Estimates, from a fitted model

compound | ML-estimated fundamental band gap [eV]
Ca1 Ge1 N2 | 3.7
Bi₂Te₂.₈₂S₀.₁₈ | 0.21
Tl₀.₉₉Cs₀.₀₁Cl | 3.4
Al1 Ca1 Se3 | 2.9
B₂S₂.₈₅Se₀.₁₅ (P2₁/c) | 2.7
Br4 Cs1 Re1 Se2 | 1.5
AgGa₀.₄Pr₀.₆Te₂ (I4̄2d) | 0.9
Mg2 O6 Te1 Ti1 | 3.8
BiRb0.2Cu0.8O3 | 1.0
In₀.₅Ga₁.₅HgSe₄ | 1.9
MgCl₀.₈Br₁.₂ | 6.5
Ga1 Hg2 Na1 Te4 | 0.9
Cu3 I1 S10 Sb6 | 1.3
Cd1 La2 Sr1 Te5 | 1.4
N2 Sn1 Sr1 | 1.8
Ag2 Ca1 S1 Se3 Si1 | 1.9
PbS₀.₀₄O₀.₉₆ | 2.1
Si₀.₉₇Ge₀.₀₃C | 2.8
Ag₁₃Os₀.₉₇Ta₀.₀₃O₆ | 0.9
CaZrO₀.₁S₂.₉ (Pnma) | 2.1
Mn0.9Li0.1Te (P63/mmc) | 1.3
Sn₀.₉₄₂Ga₀.₀₃₉Te₀.₂Se₀.₈ | 0.62
K₂PdBr₁.₀₆Cl₂.₉₄ | 1.8
CsCeSe3Ge | 1.8
Cu₀.₇Li₀.₃ScTe₂ | 0.59
Zr₀.₇₅Hf₀.₂₅NBr | 2.5
potassium gallium disulfide | 3.7
O1 Se1 Sn1 | 1.5
Cu₀.₄₂Bi₂Te₀.₀₆Se₂.₉₄ | 0.60
KTa3(CO6)2 | 4.1
Mn4P2I3 | 2.1
Ba2 Cs1 Se3 | 2.7